Properties predicted by machine learning for real and hypothetical materials (not simulated directly):

When Rb2Ag2GeSe4 (space group Fddd) is calculated with ML-r²SCAN+SOC, the SOC-induced valence-band spin splitting is 0.0 meV.
We ran ML-r²SCAN+SOC on SOF2 (thionyl fluoride) (space group Pca2_1) and found that its SOC-induced valence-band spin splitting is 0.0 meV.
When BeZn6CdTe7S (space group Pna2_1) is calculated with ML-r²SCAN+SOC, the SOC-induced valence-band spin splitting is 0.0 meV.
When Na7Mg8CdOF23 (space group P1) is calculated with ML-r²SCAN+SOC, the SOC-induced valence-band spin splitting is 0.0 meV.
We ran ML-r²SCAN+SOC on P14H11Cl2N (space group P21) and found that its SOC-induced valence-band spin splitting is 0.4 meV.
When Lu2Y2C3 (space group C2) is calculated with ML-r²SCAN+SOC, the SOC-induced valence-band spin splitting is 1.9 meV.
When Cs2CeCl4F2 (space group C2/m) is calculated with ML-r²SCAN+SOC, the SOC-induced valence-band spin splitting is 0.0 meV.
When C8H8Ag4Zn (space group P-1) is calculated with ML-r²SCAN+SOC, the SOC-induced valence-band spin splitting is 0.0 meV.
When K4Os2SI4Cl6 (space group Pc) is calculated with ML-r²SCAN+SOC, the SOC-induced valence-band spin splitting is 7.0 meV.
We ran ML-r²SCAN+SOC on CoSc5Nb6O24 (space group P-1) and found that its SOC-induced valence-band spin splitting is 0.0 meV.
We ran ML-r²SCAN+SOC on Sr3TeSe2 (space group P-3m1) and found that its SOC-induced valence-band spin splitting is 0.0 meV.
We ran ML-r²SCAN+SOC on ordered Sr0.75Ca0.25YAgF6 (space group P-1) and found that its SOC-induced valence-band spin splitting is 0.0 meV.
When C11H10BrN3O (space group P-1) is calculated with ML-r²SCAN+SOC, the SOC-induced valence-band spin splitting is 0.0 meV.
When O16H8F8I4S2 (space group P-1) is calculated with ML-r²SCAN+SOC, the SOC-induced valence-band spin splitting is 0.0 meV.
We ran ML-r²SCAN+SOC on KScSe2 (space group R-3m) and found that its SOC-induced valence-band spin splitting is 0.0 meV.
We ran ML-r²SCAN+SOC on KIn3Bi2O9 (space group C2/m) and found that its SOC-induced valence-band spin splitting is 0.0 meV.